Rough figures, taken from calculations and perturbed at random

monoclinic HfO₂, Hf-site Ca paired with Hf-site Ca (Ca_Hf–Ca_Hf); approximate hybrid DFT (HSE06) (remark: the host may rearrange around Ca_Hf–Ca_Hf(0); the host may rearrange around Ca_Hf–Ca_Hf(-1)); charge-state transition level (0/−) referenced to the VBM 0.52 eV
sapphire (Al₂O₃), Al vacancy defect paired with O-site Cl (Vac_Al–Cl_O); approximate hybrid DFT (HSE06) (remark: Cl_O–v_Al can rearrange into a lower defect; v_Al can rearrange into a lower defect); E_b (Cl_O⁺ + Vac_Al⁻ → (Cl_O–Vac_Al)⁰, positive means attraction) 3.13 eV